crystal  space group  case  method  remark  result
Mg₂NbO₇V  No. 31  magnesium vacancy (Va_Mg) diffusion, ion charge: 2, path: the easiest  ML-HSE06 on a learned potential's paths  -  migration barrier 1.20 eV
AuNb₅  No. 12  (221̄)-oriented surface  ML-r²SCAN  -  surface energy 2.20 J/m²
CsLiPaSe3  P-1  -  ML-r2SCAN+rVV10  -  formation energy from the elements -1.61 eV/atom
Ag₂₁Ca₂₈Cu₃GaMg₇  No. 83  -  ML-r²SCAN  -  elastic shear modulus 15.9 GPa
amorphous ZrSiAlTiOx (Zr:Si:Al:Ti = 42:31:20:7)  -  -  ML-r2SCAN+rVV10  a learned potential made the glass  density (d) 3.90 g cm⁻³
Zn(0001) contact to ML antimonene  -  -  ML-r2SCAN+rVV10  -  rigid work of separation 0.47 J/m²
amorphous CaMgO2 on monolayer MoS2  -  -  ML-r2SCAN with hybrid band edges  a learned potential made the glass; this method failed a lab check  conduction band offset (CaMgO₂ relative to MoS₂) 3.14 eV
CdTiTeO6  P312  -  ML-r²SCAN  -  elastic shear modulus 50 GPa
TaS₂ contact to ML α-In₂Se₃ (octahedral In down)  -  -  ML-r2SCAN+rVV10 with HSE06 band edges  this method failed a lab check  n-type Schottky barrier height 0.65 eV
ordered BaZr₀.₅Ti₀.₅O₃  No. 225  Al_Ti, at the chemical potential limit most favorable to the defect  ML-r2SCAN with HSE06 band edges  further charges may be stable  formation energy (EF = Eg/2) 0.02 eV
ordered Sr₀.₅Ba₀.₅ZnF₄  No. 82  -  ML-r²SCAN  -  electron band mass 0.57 m_e
AlSb₃Sr₃  No. 62  -  ML-r2SCAN, quasi-harmonic to first order  -  αV/3 at 300 K (r2SCAN) 14.9 ×10⁻⁶ K⁻¹
amorphous SiNaBiCaOx (Si:Na:Bi:Ca = 53:17:15:15)  -  -  ML-r2SCAN with HSE06's shift  a learned potential made the glass; this method failed a lab check  predicted Tauc gap 4.70 eV
4H-SiC channel with a Ti₀.₇Nb₀.₃O₁.₈₄N₀.₂ dielectric  -  -  ML-r2SCAN with hybrid band edges  a learned potential made the glass; this method failed a lab check  conduction band offset (Ti₀.₇Nb₀.₃O₁.₈₄N₀.₂ relative to 4H-SiC) -0.55 eV
rhombohedral Y₂C(0001) contact on hexagonal GaN(112̄0)  -  -  ML-r2SCAN+rVV10 with HSE06 band edges  this method failed a lab check  n-type Schottky barrier height 1.01 eV
dinickel orthosilicate olivine  -  (101)-oriented surface, from the bulk band edges  ML-r²SCAN  -  valence band maximum below the vacuum level 5.67 eV
ErAu/InAlAs₂(001) metal-semiconductor junction  -  -  ML-r2SCAN with HSE06 band edges  this method failed a lab check; 4f levels left out  n-type Schottky barrier height 0.22 eV
AlB2-type YSi₂(101̄0) contact on orthorhombic antiperovskite Sr₃SiO(100)  -  -  ML-r2SCAN+rVV10 with HSE06 band edges  this method failed a lab check  n-type Schottky barrier height 0.81 eV
ZrMn2Zn4CuRh4  P4/mmm  -  ML-r²SCAN  -  formation energy from the elements -0.45 eV/atom
NbP (niobium monophosphide)  No. 63  -  ML-r²SCAN  -  mean linear CTE at 300 K 6.5 ×10⁻⁶ K⁻¹
Ru4Ga3Sn  P4/mmm  -  ML-r²SCAN  -  bulk modulus K 219 GPa
amorphous Si84Al11B5 oxide  -  -  ML-r2SCAN with HSE06's shift  a learned potential made the glass; this method failed a lab check  predicted Tauc gap 7.48 eV
CaPd₉Ti₂  No. 5  -  ML-r²SCAN  -  predicted electronic band gap 0.00 eV
LiNdO₆Sn₂  No. 26  (001)-oriented surface, from the bulk band edges  ML-HSE  4f levels left out  valence band maximum below the vacuum level 7.67 eV
GaAsSb (25% Sb)/InGaAs (81.25% In) heterostructure on InP(110)  -  -  ML-HSE06 + SOC  this method failed a lab check  Ev(GaAs₀.₇₅Sb₀.₂₅) - Ev(In₀.₈₁₂₅Ga₀.₁₈₇₅As) 0.17 eV
ordered ZrCuSnAs₀.₅P₀.₅  No. 99  -  ML-r²SCAN  -  bulk modulus K 117 GPa
In0.25Ga0.75P/In0.125Ga0.875As on GaAs0.9375P0.0625(001)  -  -  ML-HSE06 + SOC  this method failed a lab check  Ev(In₀.₂₅Ga₀.₇₅P) - Ev(In₀.₁₂₅Ga₀.₈₇₅As) -0.47 eV
CoF₂O₆Se₂  No. 147  T/K = 300  ML-r2SCAN+U+rVV10  -  lattice thermal conductivity κl in the absence of isotopic disorder 2.11 W m-1 K-1
CuHf2Pd2  I4/mmm  (105) surface  ML-GGA-PBEsol  -  surface energy 1.95 J/m²
Ag₂Cl₄Co  No. 10  -  ML-HSE  -  predicted electronic band gap 3.36 eV
Ca₁₃Mg₂₆S₁₈Se₂₁  No. 4  -  ML-r²SCAN  -  mh* 2.54 m_e
Na9VCr3Ge3O22  P21/c  -  ML-HSE  -  electronic dielectric constant 2.76